Surrogate-model predictions

formula  theory  remark  result
TlInSe2(110)/SrZnO2(101)  estimated r2SCAN+rVV10  -  work of interfacial separation 0.75 J/m2
CuMnAs(100)/Mo(100)  estimated r2SCAN+rVV10  -  work of interfacial separation 3.6 J/m2
YH2(110)/TmIn3(110)  estimated r2SCAN+rVV10  -  work of interfacial separation 1.6 J/m2
TmMg(110)/MoO3(100)  estimated r2SCAN+rVV10  this method failed a lab check: work of separation  work of interfacial separation 4.59 J/m2
Ir(111)/Mo2C(110) stack  estimated r2SCAN+rVV10  this method has passed no lab check, and failed one on pairs that react  work of separation (WoS) 4.65 J/m2
Ti3B4(001)/Nb(110)  estimated r2SCAN+rVV10  -  work of interfacial separation 3.52 J/m2
F-43m ZnS(111)B on I-42d CuPN2(100)  estimated r2SCAN+rVV10  -  work of interfacial separation 1.53 J/m2
FeRh(100)/Ta2Ni(110)  estimated r2SCAN+rVV10  -  work of interfacial separation 4.76 J/m2
Fm-3m ZrO2(111) on P-3m1 SrMg2N2(0001)  estimated r2SCAN+rVV10  -  work of interfacial separation 1.82 J/m2
Fm-3m Ag(111) on Fm-3m Rb2TeCl6(100)  estimated r2SCAN+rVV10  this method failed a lab check: work of separation  work of interfacial separation 0.27 J/m2
F-43m SiC(100) on F-43m TiPtGe(100)  estimated r2SCAN+rVV10  -  work of interfacial separation 4.64 J/m2
BaS3(101)/Ag3AsS4(010)  estimated r2SCAN+rVV10  -  work of interfacial separation 0.59 J/m2
CaGeN2(101)/rhombohedral LaAlO3(0001)  estimated r2SCAN+rVV10  -  work of interfacial separation 1.96 J/m2
Cmcm ScSi(010) on I-42d CuInS2(110)  estimated r2SCAN+rVV10  this method failed a lab check: work of separation  work of interfacial separation 1.7 J/m2
Cu2GeSe3(010)/LaGaO3(100)  estimated r2SCAN+rVV10  -  work of interfacial separation 1.18 J/m2
body-centered cubic W(110)/Sr2Ge(001)  estimated r2SCAN+rVV10  this method failed a lab check: work of separation  work of interfacial separation 2.05 J/m2